Machine-learning estimates, not calculations

Within ML-HSE06, the Nb_Al-Si_Al pair in wurtzite AlN is found to have a Fermi-level-dependent binding energy at the conduction band's bottom of 1.34 eV.

A complex of a B_In substitution and Cd on the In site in zinc-blende InP was studied in ML-HSE06, where its charge-neutral pair binding energy equals 0.04 eV.

One Be atom in an interstitial position adjacent to the Sb-on-Ga substitution in CuAu-I ordered InGaAs2 [P-4m2] (an ordered alloy) was studied in ML-predicted HSE06, where its pair binding energy at total charge +2 equals -0.48 eV.

Within surrogate HSE06, the Cr_C-K_C complex in C [Fd-3m] is found to have a binding energy (positive if they attract) (Cr_C(+1) + K_C(-1) → Cr_C–K_C(0)) of 6.12 eV.

Within ML-predicted HSE06, the Na_i defect in the first coordination shell of one Ca atom in place of a host Ga atom in wurtzite GaN [P63mc] is found to have a fixed-charge binding energy (q = +1) of 0.31 eV.

Within ML-HSE06, a vacant Mo site next to Nb on the Mo sublattice in 2H-MoS2 is found to have a binding energy of the neutral pair of 0.34 eV.

Lithium replacing a hafnium atom paired with magnesium on the hafnium site in monoclinic HfO2 was studied in ML-HSE06, where its equilibrium binding energy at the conduction band's bottom equals -1.08 eV.

Within surrogate HSE06, Al replacing a Zr atom next to a Zn_Zr substitution in Hf0.5Zr0.5O2 in hafnia's polar orthorhombic form, with Hf and Zr in alternate (001) planes is found to have an equilibrium binding energy at the host's own trapped hole's level of 0.95 eV.

A complex of substitutional aluminum on the silicon sublattice and substitutional chlorine on the carbon sublattice in 4H-SiC was studied in ML-HSE06, where its pair binding energy at total charge +2 equals 2.08 eV.

The F_O-Co_i complex in α-Al2O3 [R-3c] was studied in ML-estimated HSE06, where its binding energy, neutral complex from neutral partners equals 2.2 eV.

Within surrogate HSE06, interstitial Be in the first coordination shell of Bi at a site normally held by Ge in Ge-I is found to have a binding energy of the complex formed via Bi_Ge(+1) + Be_i(0) → Bi_Ge–Be_i(+1) of 0.44 eV.

Within ML-estimated HSE06, the F_Te-Ni_i complex in zinc-blende CdTe [F-43m] is found to have an equilibrium binding energy at the conduction band's bottom of 0.48 eV.

Within ML-estimated HSE, a complex of a vanadium interstitial and a Ga-for-Ge substitution in tetragonal GeO2 is found to have an E_b for neutral pair from neutral constituents (> 0 is attractive) of 3.92 eV.

Substitutional Be on the Zn sublattice beside Be in place of one Ga atom in InGaZnO4 [P2/m] (an ordered alloy) was studied in ML-predicted HSE06, where its binding energy for all-neutral constituents equals 0.1 eV.

Within ML-predicted HSE06, the nearest-neighbour configuration of Se occupying one O site and substitutional Ca on the Zr site in monoclinic ZrO2 [P21/c] is found to have a binding energy (positive if they attract) (between neutral defects) of 2.34 eV.

Cu on B's site next to Nb on B's site in zinc-blende BAs was studied in estimated HSE06, where its association energy for Cu_B(-1) + Nb_B(+2) → Cu_B–Nb_B(+1) equals 1.03 eV.

Within estimated HSE06, the nearest-neighbour pair of Ge at a site normally held by Si and substitutional Pd on the Si site in diamond cubic Si [Fd-3m] is found to have a fixed-charge binding energy (q = +2) of 0.04 eV.

One K atom in place of a host Sc atom in the first coordination shell of Zr at a site normally held by Sc in bixbyite Sc2O3 was studied in estimated HSE06, where its binding energy with pair and constituents neutral equals 4.18 eV.

Within ML-estimated HSE06, the Al_Zn-Re_Zn pair in ZnTe [F-43m] is found to have a pair binding energy (Al_Zn(+1) + Re_Zn(+1) → Al_Zn–Re_Zn(+2)) of -0.17 eV.

Within ML-estimated HSE06, the nearest-neighbour configuration of a single O interstitial and an extra Co atom between lattice sites in Cu2O [Pn-3m] is found to have a binding energy (positive if they attract) (Co_i(+2) + O_i(0) → Co_i–O_i(+2)) of 0.56 eV.

Within ML-estimated HSE, vanadium in an interstitial position complexed with Cl at the O position in anatase (titania) is found to have a pairing energy (Cl_O^+3 + vanadium_i^+3 → (Cl_O–vanadium_i)^+6, positive = bound) of -0.75 eV.

Be on W's site next to N on S's site in 2H-WS2 [P63/mmc] was studied in ML-HSE06, where its binding energy (positive if they attract) (between neutral defects) equals 0.19 eV.

Y substituting for Mg as a nearest neighbour of the O vacancy in rock-salt MgO was studied in ML-predicted HSE06, where its binding energy for E_F pinned at mid-gap equals -0.32 eV.

The 1NN complex of one In atom in place of a host B atom with the La-on-B substitution in cubic BN was studied in estimated HSE06, where its Fermi-level-dependent binding energy at mid-gap equals -0.05 eV.

Within estimated HSE06, the Hf_Ga-Li_Ga pair in zinc-blende GaP [F-43m] is found to have a binding energy in the neutral charge state of 2.63 eV.

Within estimated HSE06, Sn on Ti's site next to Ta on Sr's site in tetragonal SrTiO3 is found to have a neutral binding energy of -0.04 eV.

Within ML-predicted HSE06, N replacing an O atom next to Sr in place of one Be atom in wurtzite BeO [P63mc] is found to have a pair binding energy (N_O(-1) + Sr_Be(0) → N_O–Sr_Be(-1)) of -0.1 eV.

The nearest-neighbour configuration of a single Mg atom replacing La and the C-on-La substitution in rhombohedral LaAlO3 was studied in ML-HSE06, where its binding energy, neutral complex from neutral partners equals 4.06 eV.

Within surrogate HSE06, the nearest-neighbour configuration of one N atom in place of a host O atom and an extra Cu atom between lattice sites in bixbyite Y2O3 is found to have a binding energy associated with N_O(-1) + Cu_i(-1) → N_O–Cu_i(-2) of 0.19 eV.

A nearest-neighbor pair of a Na interstitial and the O vacancy in bixbyite In2O3 was studied in ML-HSE06, where its binding energy (attraction positive) for v_O(+2) + Na_i(+1) → v_O–Na_i(+3) equals -0.65 eV.

A complex of interstitial Si and As substituting for Si at nearest-neighbour separation in low quartz (SiO2) was studied in ML-estimated HSE06, where its pair binding energy for a Fermi level at the conduction band's bottom equals 0.92 eV.

Within ML-predicted HSE06, Mg on Ga's site next to O on Sb's site in zinc-blende GaSb [F-43m] is found to have a binding energy (positive if they attract) (between neutral defects) of 1.63 eV.